Estimated by a model fitted to DFT

diamond cubic silicon [No. 227], substitutional Ag paired with substitutional Pd
functional: ML-predicted HSE
binding energy E$_{b}$ for (Ag$_{Si}$-Pd$_{Si}$)$^{0}$ formed from Ag$_{Si}^{0}$ + Pd$_{Si}^{0}$ (positive if bound): 1.58 eV

cubic scandium oxide, S at the O position paired with a vanadium interstitial defect
functional: surrogate HSE
binding energy E$_{b}$ for (S$_{O}$-vanadium$_{i}$)$^{0}$ formed from S$_{O}^{0}$ + vanadium$_{i}^{0}$ (positive if bound): 0.44 eV

wurtzite aluminum nitride, W at the Al position paired with a N vacancy
functional: ML-HSE
binding energy E$_{b}$ for (W$_{Al}$-V$_{N}$)$^{-1}$ formed from W$_{Al}^{0}$ + V$_{N}^{-1}$ (positive if bound): 3.31 eV

zircon-type hafnium silicate, Mn at the Si position paired with a Cu interstitial defect
functional: ML-HSE
binding energy E$_{b}$ for p-type limit, E$_{F}$ = E$_{v}$ (positive if bound): -2.01 eV

β-silicon nitride, P at the Si position paired with Sc at the Si position
functional: surrogate HSE
binding energy E$_{b}$ for (P$_{Si}$-Sc$_{Si}$)$^{+1}$ formed from P$_{Si}^{+1}$ + Sc$_{Si}^{0}$ (positive if bound): 0.49 eV

CuAu-I ordered In$_{0.5}$Ga$_{0.5}$As [No. 115], Ag at the Ga position paired with an In vacancy, an ordered alloy
functional: surrogate HSE
binding energy E$_{b}$ for neutral pair from neutral constituents (positive if bound): 1.02 eV

2H-MoS2 [P63/mmc], B on Mo's site next to Lu on Mo's site
functional: estimated HSE
binding energy E$_{b}$ for E$_{F}$ = E$_{v}$ + E$_{g}$/2 (positive if bound): 0.23 eV

rhombohedral LaAlO3 [R-3c], Ag on Al's site next to B on La's site
functional: ML-HSE
binding energy E$_{b}$ for (Ag$_{Al}$-B$_{La}$)$^{-4}$ formed from Ag$_{Al}^{-2}$ + B$_{La}^{-2}$ (positive if bound): 0.09 eV